Estimates, from a fitted model

# ML-estimated total thermal conductivity [W/mK]; ML-estimated shear modulus [GPa]; ML-estimated volume per atom [Å³]; ML-estimated Young's modulus E [GPa]; ML-estimated bulk modulus [GPa]
Al₂Ge₃Mg₃O₁₂ 4.3, 90, 9.87, 216, 160
K₄Tl₃Bi₃Se₈ 0.48, 12, 31.4, 32.0, 22
Rb₃In₂I₆Cl₃ 0.37, 5.5, 39.8, 14.4, 12
SrLu₃B₃CO₁₂ 2.4, 56, 11.37, 143, 140
Zr₃Ni₃P₄ 7.6, 90, 14.34, 233, 170
Li₀.₄₂Ag₀.₅₈BiSe₂ 0.51, 17, 24.9, 44.6, 46
Cu3NbS2.34Se1.66 2.8, 26, 21.1, 65, 43
Dy0.25Y0.75SnF7 2.3, 29, 14.70, 71, 46
CrON 12, 90, 10.09, 235, 150
Sb₂Ba₀.₉₈Zn₀.₀₂O₆ 5.8, 43, 15.46, 110, 90
Cr₀.₉B₀.₁GeO₃ 4.7, 72, 11.32, 175, 130
SnSO 6.6, 37, 17.79, 92, 60
LuGe₅ 18, 46, 19.61, 116, 80
CsSnPS₅ 0.9, 11, 28.1, 27.0, 17
YAgS₂ 1.2, 22, 22.6, 60, 61
K₂GeSe₃ 0.9, 8, 31.4, 21.1, 16
Cd₂Ge 12, 26, 22.7, 66, 59
Be6Al3Ag9As2Se18 0.49, 20, 21.6, 54, 54
PdGeBi (F4̄3m) 12, 26, 20.8, 75, 90
Sn0.04Ge0.96F2 1.3, 10, 16.27, 24.9, 19
Cd₀.₅₃Mn₀.₄₇Te 1.8, 13, 32.3, 34.0, 37
KCsCl₂ (Fm3̄m) 1.5, 8, 35.3, 21.2, 17
Zr₀.₇₉Ti₀.₂₁CoSb 12, 80, 18.25, 199, 130
Tl₉Bi₁₃S₂₄ 0.77, 21, 26.8, 53, 38
Dy₂Te₃O₁₂ 3.6, 67, 12.69, 168, 130
VCu₃Se₃.₂S₀.₈ 2.6, 24, 21.0, 59, 42
Na₂Cl 41, 7.7, 26.4, 19.3, 18
Co0.84Be0.04Hg0.006Mg0.114S 2.6, 43, 15.59, 112, 100
TmCo₂Sb 12, 61, 16.40, 158, 130
I₃Au (P6₃/m) 0.69, 6.6, 37.7, 17.5, 12
YScH2F8 3.3, 27, 11.56, 70, 59
KReSe₄ (I4₁/a) 1.3, 7.5, 28.8, 19.1, 16